Surrogate-model predictions

Compound & System & Method & Remark & (+3/+2) CTL above the VBM [eV] \\
\hline
baddeleyite-type HfO2 & nitrogen–sodium defect pair (N_i–Na_i) & ML-predicted HSE06 & shallow levels aren't counted & 1.8 \\